Machine-learning estimates, not calculations

estimated r²SCAN+rVV10 gives a film of trigonal SrMg₂N₂(0001) on rhombohedral B₆P(0001) a work of separation of 2.05 J/m2. estimated r²SCAN+rVV10 gives a film of hexagonal Li₃As(101̄0) on cubic C(111) a work of separation of 1.66 J/m2. estimated r²SCAN+rVV10 gives a film of orthorhombic Zr₂Se(010) on hexagonal ZrNi₃(101̄1) a work of separation of 4.1 J/m2. estimated r²SCAN+rVV10 predicts that a film of monoclinic TaSe₃(001) on hexagonal VP(101̄0) has a work of separation of 0.59 J/m2. estimated r²SCAN+rVV10 predicts that a film of rhombohedral Bi(0001) on hexagonal Hf₅Ge₃(101̄1) has a work of separation of 1.45 J/m2. estimated r²SCAN+rVV10 gives Pm-3m PrMg(111) on P4mm BaTiO3(100) (remark: this method failed a lab check: work of separation) a work of separation of 2.41 J/m2. estimated r²SCAN+rVV10 predicts that a film of trigonal Se(101̄0) on rhombohedral LiCoO₂(0001) has a work of separation of 0.62 J/m2. estimated r²SCAN+rVV10 predicts that C2/m BiSe2(10-1) on Pnnm CaBr2(010) has a work of separation of 0.57 J/m2. estimated r²SCAN+rVV10 predicts that Fe(110) on Si3N4(10−10) (β-silicon nitride structure) (remark: this method failed its lab check) has a work of separation of 3.14 J/m2. estimated r²SCAN+rVV10 gives Pnma SrRuO3(010) on P-4m2 Si3Ge(210) [diamond structure (310)] (remark: this method failed a lab check: work of separation) a work of separation of 2.59 J/m2. estimated r²SCAN+rVV10 gives a film of bct In(110) on orthorhombic ScSi(111) a work of separation of 1.39 J/m2. estimated r²SCAN+rVV10 gives the scheelite-type CaWO₄(112)–Na(110) interface (remark: this method failed a lab check: a work of adhesion's change between two substrates) a work of separation of 0.65 J/m2. estimated r²SCAN+rVV10 predicts that a film of ζ-Fe2N-type W₂C(101) on hexagonal NiSb(0001) has a work of separation of 4.21 J/m2. estimated r²SCAN+rVV10 gives Fm-3m MgS(100) on P42/nmc ZrO2(001) a work of separation of 1.64 J/m2. estimated r²SCAN+rVV10 predicts that a film of cubic Fe(110) on tetragonal Nb₃Si(100) has a work of separation of 4.18 J/m2. estimated r²SCAN+rVV10 gives P63/mcm Y5Ge3(0001) on Fm-3m Co(111) a work of separation of 2.93 J/m2. estimated r²SCAN+rVV10 gives CuZn(110) on Sc2O3(110) (bixbyite structure) (remark: this method failed a lab check: a work of adhesion's change between two substrates) a work of separation of 0.94 J/m2. estimated r²SCAN+rVV10 predicts that R-3m CdCN2(01-12) on Fd-3m MgSc2S4(100) has a work of separation of 0.56 J/m2. estimated r²SCAN+rVV10 predicts that P-62m Pd2Ge(11-21) on F-43m GaSb(110) (remark: this method failed a lab check: work of separation) has a work of separation of 1.3 J/m2. estimated r²SCAN+rVV10 gives a film of orthorhombic RuB₂(110) on hexagonal PtSn(101̄1) a work of separation of 2.67 J/m2. estimated r²SCAN+rVV10 gives P-6m2 NbN(10-12) on Cmcm CaTi2O4(001) a work of separation of 2.36 J/m2. estimated r²SCAN+rVV10 predicts that a film of cubic NbO(100) on β-Li₃Sb(100) (remark: this method failed a lab check: work of separation) has a work of separation of 1.37 J/m2. estimated r²SCAN+rVV10 gives a film of cubic LuPd(110) on body-centered cubic Na(110) a work of separation of 0.99 J/m2. estimated r²SCAN+rVV10 predicts that Pm-3m HfRu(110) on P-3m1 Ag2BaS2(0001) (remark: this method failed a lab check: work of separation) has a work of separation of 1.61 J/m2.